According to ML-DFT (r2SCAN), Al4Co3Cu (space group P4/mmm) has an elastic constant C11 of 277 GPa.
According to ML-DFT (r2SCAN), Ge6LaPd4 (space group I-42m) has an elastic constant C11 of 148 GPa.
According to ML-DFT (r2SCAN), FeTa15 (space group Pm-3m) has an elastic constant C11 of 273 GPa.
According to ML-r²SCAN+U and HSE06, O48Si15SnTi8 (space group P1) has an elastic constant C11 of 185 GPa.
At the ML-r²SCAN+rVV10 level, Rb2Na2La2GeSe6 (space group Fd-3m) shows an elastic constant C11 of 67 GPa.
According to ML-r²SCAN+rVV10 and r²SCAN, CdF24PbSb4 (space group P-1) has an elastic constant C11 of 48 GPa.
At the ML-DFT (r2SCAN) level, DyO3Rh (space group Pnma) shows an elastic constant C11 of 336 GPa.
At the ML-DFT (r2SCAN) level, Ir5Ni4Sr2 (space group P-1) shows an elastic constant C11 of 264 GPa.
According to ML-r²SCAN+rVV10, Ni3AlTe2 (space group P63/mmc) has an elastic constant C11 of 161 GPa.
According to ML-DFT (r2SCAN), Co7Ta2 (space group P3) has an elastic constant C11 of 356 GPa.
At the ML-DFT (r2SCAN) level, Al6AuPd5 (space group Cmmm) shows an elastic constant C11 of 266 GPa.
At the ML-DFT (r2SCAN) level, MgAl10O16 (space group P2/m) shows an elastic constant C11 of 385 GPa.
According to ML-DFT (r2SCAN), Cr2InS4 (space group Fd-3m) has an elastic constant C11 of 97 GPa.
According to ML-DFT (r2SCAN), Mg5TiZr5 (space group C2/m) has an elastic constant C11 of 115 GPa.
According to ML-DFT (r2SCAN), ClKO3 (space group C222_1) has an elastic constant C11 of 34 GPa.
According to ML-DFT (r2SCAN), Au2La2Pd (space group C2/m) has an elastic constant C11 of 93 GPa.
At the ML-r²SCAN+rVV10 level, LaSe3SrZn (space group C2) shows an elastic constant C11 of 88 GPa.
At the ML-r²SCAN+rVV10 level, InS4Sr (space group P2_1/c) shows an elastic constant C11 of 73 GPa.
At the ML-DFT (r2SCAN) level, Ni11Pt26Si2Y (space group I-4m2) shows an elastic constant C11 of 322 GPa.
According to ML-DFT (r2SCAN), Ga3In4Pd2 (space group C2/m) has an elastic constant C11 of 101 GPa.
At the ML-DFT (r2SCAN) level, TiSc2N (space group R-3m) shows an elastic constant C11 of 220 GPa.
According to ML-DFT (r2SCAN), As6Au10CaMg2Pd5 (space group P4/mmm) has an elastic constant C11 of 152 GPa.
At the ML-DFT (r2SCAN) level, HfInRuTi (space group P-3m1) shows an elastic constant C11 of 229 GPa.
According to ML-DFT (r2SCAN), TbPdSn (space group Pnma) has an elastic constant C11 of 153 GPa.
According to ML-r²SCAN+rVV10 and r²SCAN, BeMg4Te5 (space group R3m) has an elastic constant C11 of 65 GPa.
According to ML-DFT (r2SCAN), AlC4Zr6 (space group Cmcm) has an elastic constant C11 of 344 GPa.
According to ML-DFT (r2SCAN), Nb2Si2V (space group P4/mbm) has an elastic constant C11 of 362 GPa.
At the ML-DFT (r2SCAN) level, Cu2Te5Ru4 (space group Pm) shows an elastic constant C11 of 116 GPa.
According to ML-DFT (r2SCAN), Ag4Ir3La2Rh (space group P-4m2) has an elastic constant C11 of 175 GPa.
At the ML-DFT (r2SCAN) level, Cu2GeS2Se2Zn (space group C2) shows an elastic constant C11 of 115 GPa.
At the ML-DFT (r2SCAN) level, AlCa9O16Sn2W (space group P2) shows an elastic constant C11 of 205 GPa.
According to ML-DFT (r2SCAN), Si6TaV2 (space group Imm2) has an elastic constant C11 of 386 GPa.